Machine-learning estimates, not calculations

compound, theory, remark, separation work [J/m^2]
Fd3̄m MgRh₂O₄(100)/Fm3̄m NaBr(100), ML-predicted r²SCAN+rVV10, -, 1.1
Ibam Ti₆Ge₅(011)/P6₃/mmc GaS(0001), ML-predicted r²SCAN+rVV10, this method failed a lab check: work of separation, 0.92
Ccce AuSn₄(010)/I4̄2d AgAlTe₂(101), ML-predicted r²SCAN+rVV10, this method failed a lab check: work of separation, 0.46
P6₃/mcm Zr₅Al₃C(101̄0)/Pnnm CrB₄(100), ML-predicted r²SCAN+rVV10, -, 4.77